# Neural-network predictions for possibly hypothetical materials (not simulated directly)

Within ML-r²SCAN with HSE06 band edges, P vacancy in Ca3In2P4 (C2/c) (in the growth that favours it most) (remark: further charges may be stable) is found to have a formation energy with Fermi level in mid gap of 1.57 eV. Within an ML model of the study of a defect (r²SCAN, against HSE06's band edges), the Al_Sn defect in SnMgP₂ (I4̄2d, no. 122) (remark: further charges may be stable) is found to have a defect's formation energy in mid-gap, under the growth that favours it of 0.58 eV. Within ML-r²SCAN with HSE06 band edges, the v_Ca defect in Hf₈ThCa₂O₂₀ (P2₁, no. 4) (under the most favorable growth conditions for the defect) (remark: further charges may be stable) is found to have a formation energy with Fermi level in mid gap of 0.05 eV. Within an ML model of the study of a defect (r²SCAN+rVV10, against HSE06's band edges), the Co_V defect in VPaSr₂S₆ (P2₁/c, no. 14) (remark: further charges may be stable) is found to have a defect's formation energy in mid-gap, under the growth that favours it of 0.80 eV. Within ML-r²SCAN+rVV10 with HSE06 band edges, the F_S defect in ordered W₀.₅Mo₀.₅SeS (P6̄m2, no. 187) (under the most favorable growth conditions for the defect) (remark: further charges may be stable) is found to have a formation energy with Fermi level in mid gap of 1.71 eV. The Niᵢ defect in wurtzite-kesterite ZnCu₂SiS₄ (under the most favorable growth conditions for the defect) was studied in ML-r²SCAN with HSE06 band edges (remark: further charges may be stable), where its formation energy with Fermi level in mid gap equals 1.92 eV. The F_O defect in ZrO₂ (P2₁/c, no. 14) (under the most favorable growth conditions for the defect) was studied in ML-r²SCAN with HSE06 band edges (remark: further charges may be stable), where its formation energy with Fermi level in mid gap equals -1.68 eV. The Hᵢ defect in ordered K₂ZnGe₀.₅Si₀.₅ (Amm2, no. 38) was studied in an ML model of the study of a defect (r²SCAN, against HSE06's band edges) (remark: further charges may be stable), where its defect's formation energy in mid-gap, under the growth that favours it equals 0.76 eV. Within ML-r²SCAN with HSE06 band edges, the Mg_Cu defect in roterbärite (PdCuBiSe₃) (under the most favorable growth conditions for the defect) (remark: further charges may be stable) is found to have a formation energy with Fermi level in mid gap of 0.44 eV. Within ML-r²SCAN+rVV10 with HSE06 band edges, the Sn_Zn defect in SnZn₂₆Te₂₇ (Cm, no. 8) (under the most favorable growth conditions for the defect) (remark: further charges may be stable) is found to have a formation energy with Fermi level in mid gap of 1.17 eV. The Pᵢ defect in orthorhombic InAgS₂ was studied in an ML model of the study of a defect (r²SCAN, against HSE06's band edges) (remark: further charges may be stable), where its defect's formation energy in mid-gap, under the growth that favours it equals 2.12 eV. Within ML-r²SCAN+rVV10 with HSE06 band edges, interstitial Se in MgBe2Cd9Se12 (P-43m) (in the growth that favours it most) (remark: further charges may be stable) is found to have a formation energy with Fermi level in mid gap of 1.44 eV. Within ML-r²SCAN with HSE06 band edges, the Mg_Ga defect in ordered Ga₀.₂₅Al₀.₇₅N (P4̄3m, no. 215) (under the most favorable growth conditions for the defect) (remark: further charges may be stable) is found to have a formation energy with Fermi level in mid gap of 0.96 eV. The Mg_Al defect in Al₆ScN₇ (P6₃, no. 173) (under the most favorable growth conditions for the defect) was studied in ML-r²SCAN with HSE06 band edges (remark: further charges may be stable), where its formation energy with Fermi level in mid gap equals 0.42 eV. Within ML-r²SCAN with HSE06 band edges, Se on Si's site in Y4Si2O7Se3 (I41/amd) (in the growth that favours it most) (remark: further charges may be stable) is found to have a formation energy with Fermi level in mid gap of 4.50 eV. Within an ML model of the study of a defect (r²SCAN+rVV10, against HSE06's band edges), the Agᵢ defect in InZnAsSe (R3m, no. 160) (remark: further charges may be stable) is found to have a defect's formation energy in mid-gap, under the growth that favours it of 1.16 eV.